Estimated by a model fitted to DFT

Cd(0001) [P6$_3$/mmc]/VTc(111) [Pm-3m] | ML-predicted r2SCAN+rVV10 | ideal work of separation (W$_{sep}$): 2.61 J m⁻²
I-4 Cu2ZnSnS4(100) on Pm-3m TlCl(100) | ML-predicted r2SCAN+rVV10 | ideal work of separation (W$_{sep}$): 0.24 J m⁻²
CuSe$_2$(010) [Pnnm]/Mo(100) [Im-3m] | ML-predicted r2SCAN+rVV10 | ideal work of separation (W$_{sep}$): 3.95 J m⁻²
P-4m2 AlGaAs2(100) [zincblende (110)] on Cc Cu2GeSe3(010) | ML-predicted r2SCAN+rVV10 | ideal work of separation (W$_{sep}$): 1.64 J m⁻²
P42/mnm IrO2(100) on P-6m2 TaN(10-10) | ML-predicted r2SCAN+rVV10 | ideal work of separation (W$_{sep}$): 1.78 J m⁻²
Fm-3m ErAs(100) on P63/mmc Cr2AlC(0001) | ML-predicted r2SCAN+rVV10 | ideal work of separation (W$_{sep}$): 2.79 J m⁻²
Cs$_2$SnCl$_6$(100) [Fm-3m]/SrMg$_2$N$_2$(10-11) [P-3m1] | ML-predicted r2SCAN+rVV10 | ideal work of separation (W$_{sep}$): 0.19 J m⁻²
Zr$_5$Te$_6$(10-10) [P-3m1]/Mo$_2$C(101) [Pbcn] | ML-predicted r2SCAN+rVV10 | ideal work of separation (W$_{sep}$): 2.7 J m⁻²